Estimates from a network trained on simulations (not first-principles results)

Formula  Space group  System  Theory  Remark  Result
Tl2TiTe3  P21/m  Sn on Te's site, in the growth that favours it most  ML-r2SCAN+rVV10 with HSE06 band edges  further charges may be stable  defect formation energy E^f for a mid-gap Fermi level 1.36 eV
BaTiO3  C2221  Br on O's site, in the growth that favours it most  ML-r2SCAN with HSE06 band edges  further charges may be stable  defect formation energy E^f for a mid-gap Fermi level 0.95 eV
Sb3AsS6  #26  S-site P (P_S)  an ML model of the study of a defect (r2SCAN+rVV10, against HSE06's band edges)  further charges may be stable  defect formation energy at mid-gap under the most favorable growth conditions 0.93 eV
Ga2SbS4  #126  S-site N (N_S), under the most favorable growth conditions for the defect  ML-r2SCAN+rVV10 with HSE06 band edges  further charges may be stable  defect formation energy E^f for a mid-gap Fermi level 1.77 eV
AlCa2O2N  #139  Li in an interstitial position (Li_i)  an ML model of the study of a defect (r2SCAN, against HSE06's band edges)  further charges may be stable  defect formation energy at mid-gap under the most favorable growth conditions 2.34 eV
Ca2SiO4  #62  Li in an interstitial position (Li_i), under the most favorable growth conditions for the defect  ML-r2SCAN with HSE06 band edges  further charges may be stable  defect formation energy E^f for a mid-gap Fermi level -0.50 eV
Al4GeO8  #12  B in an interstitial position (B_i), under the most favorable growth conditions for the defect  ML-r2SCAN with HSE06 band edges  further charges may be stable  defect formation energy E^f for a mid-gap Fermi level 3.01 eV
Mg2ZnS3  Cc  Li on Mg's site, in the growth that favours it most  ML-r2SCAN with HSE06 band edges  further charges may be stable  defect formation energy E^f for a mid-gap Fermi level 0.08 eV